# Predictions of a model fitted to DFT for known or invented materials

| formula | symmetry | method | result |
|---|---|---|---|
| Mg13Nb4Ga5Mo2 | P4/mbm | ML-r2SCAN, quasi-harmonic to first order | mean linear thermal expansion coefficient at 300 K from r2SCAN 12.7 ppm/K |
| Li5Co24 | I-43m | ML-r2SCAN, quasi-harmonic to first order | mean linear thermal expansion coefficient at 300 K from r2SCAN 14.5 ppm/K |
| HfFe₄Pd | No. 216 | ML-r2SCAN, quasi-harmonic to first order | mean linear thermal expansion coefficient at 300 K from r2SCAN 10.8 ppm/K |
| YMn₂Al | No. 7 | ML-DFT (r2SCAN) | mean linear CTE at 300 K 13.5 ppm/K |